Calculated results with some random noise added

[approximate HSE06] GaAs, Ga-Ga pair (GaAs–GaAs): binding energy of the complex (positive if bound) for (Ga_As-Ga_As)× from Ga_As× + Ga_As× = 0.67 eV
[approximate HSE06] θ-Al2O3 [C2/m], Mg on Al's site next to a vacancy of Al (remark: Mg_Al–v_Al(+2) can rearrange into a lower defect; the host may rearrange around Mg_Al–v_Al(+2); Mg_Al–v_Al can rearrange into a lower defect; the host may rearrange around v_Al(+1)): binding energy of the complex (positive if bound) for (Mg_Al-Va_Al)•• from Mg_Al• + Va_Al• = 0.81 eV
[approximate HSE06] Si, F-N pair (F_i–N_Si): binding energy of the complex (positive if bound) for (N_Si-F_i)× from N_Si′ + F_i• = 2.2 eV
[approximate HSE06] alpha-quartz SiO2 [P3_221], H-S pair (H_i–S_O): binding energy of the complex (positive if bound) for (S_O-H_i)• from S_O× + H_i• = 0.01 eV
[approximate HSE06] GaN, Cd-Ca pair (CdGa–CaGa): binding energy of the complex (positive if bound) for (Ca_Ga-Cd_Ga)′′ from Ca_Ga′ + Cd_Ga′ = -0.75 eV
[approximate HSE06] HfO2 [Pca21], Mg on Hf's site next to Sc on Hf's site (remark: the host may rearrange around Mg_Hf–Sc_Hf(+1); the host may rearrange around Mg_Hf(+1); the host may rearrange around Sc_Hf(+1)): binding energy of the complex (positive if bound) for Fermi level at the host's own trapped hole's level = 0.1 eV
[approximate HSE06] β-Ga2O3, H-F pair (H_i–F_O): binding energy of the complex (positive if bound) for (F_O-H_i)× from F_O• + H_i• + 2 e⁻ = 0.32 eV
[approximate HSE06] 4H-SiC [P6_3mc], carbon divacancy (VC–VC): binding energy of the complex (positive if bound) for (Va_C-Va_C)•• from Va_C• + Va_C• = 1.15 eV